Surrogate-model predictions for real and hypothetical materials (not simulated directly)

ML-r²SCAN+rVV10 gives the PbWO4 (101)/Li (110) interface an interlayer distance at the interface of 1.60 Å.